Properties predicted by machine learning (not calculations)

We ran ML-r²SCAN+rVV10 on GeSbTe glass (atomic ratio Ge:Sb:Te = 29:48:23) (remark: a learned potential made the glass) and found that its formation energy is 0.1 eV/atom.
When a (110) slab of In5Mn2 [I4/mmm] is calculated with ML-r2SCAN, the work function is 4.1 eV.
When Pa-3 ZnSe2(100) on R-3m Sr3V2O8(01-12) is calculated with ML-r²SCAN+rVV10 (remark: this method failed a lab check), the work of separation is 0.7 J/m².
We ran ML-r²SCAN+rVV10 with HSE06 band edges on monolayer PtTe2 on NbC(100) (remark: this method failed a lab check) and found that its electron barrier is 0.5 eV.
We ran ML-r²SCAN+rVV10 on amorphous Sb21As8Te61Se10 (remark: a learned potential made the glass) and found that its density is 5.7 g/cm³.
When a neutral Zn vacancy in Zn3Te2O9 [P21/m] (Zn-rich) is calculated with ML-r2SCAN, the formation energy is 6.3 eV.
When Fm-3m PtSn2(110) on Fm-3m MgO(100) is calculated with ML-r²SCAN+rVV10 (remark: this method failed a lab check), the work of separation is 0.4 J/m².
We ran ML-HSE06 on amorphous S93Sc7 oxynitride with 34% N (remark: a learned potential made the glass) and found that its estimated gap with tail states is 4.0 eV.
When K8Pr7NdTe8O8 [Pccm] is calculated with ML-r2SCAN (remark: without LO-TO splitting), the highest zone-center phonon frequency is 533 cm-1.
We ran ML-r²SCAN+rVV10 on P4/mbm V3B2(100) on P21/c HfO2(11-1) (remark: this method failed a lab check) and found that its work of separation is 2.5 J/m².
When a (01-11) slab of BaMn2As2 [P-3m1] is calculated with ML-r²SCAN+rVV10, the surface energy is 0.7 J/m2.
When the AlGaN (Al content 62.5%)–In0.125Al0.5Ga0.375N heterointerface on a (0001) AlN substrate is calculated with ML-HSE06 + SOC (remark: this method failed a lab check), the electron barrier from the first layer into the second is -0.7 eV.
We ran ML-r2SCAN on a (010) slab of Ra3La4O9 [Cc] and found that its surface energy is 0.8 J/m2.
We ran ML-r2SCAN on a-SiO2/(Ge,Na)Ox/a-HfO2 (Ge:Na = 75:25 in the interlayer) (remark: a learned potential made the glass; this method failed a lab check; the HfO2 is largely crystalline) and found that its threshold shift is -0.55 V.
When a (110) slab of Pb2Ti4O9F2 [C2/m] (from the bulk band edges) is calculated with ML-r2SCAN, the ionization energy is 6.5 eV.
We ran ML-r2SCAN on β-Ga2O3(010) contacted by Nb3In and found that its interface energy is 0.4 J/m².